Estimated by a model fitted to DFT

Q: What does surrogate r2SCAN+rVV10 give for a film of cubic GaAs(111)B on orthorhombic Ag₂BaSnS₄(010)?
A: The work of separation is 0.6 J/m².

Q: What does surrogate r2SCAN+rVV10 give for Zr(0001) deposited on Ti-terminated 312 MAX-structured Ti₃AlC₂(0001) (remark: this method has passed no lab check, and failed one on pairs that react)?
A: The work of separation is 3.9 J/m².